Calculated results with some random noise added

Within approximate r²SCAN, carbon diffusing interstitially in monoclinic hafnium oxide (doubly negative) is found to have an energy barrier for migration within the (1 0 0) plane of 1.74 eV.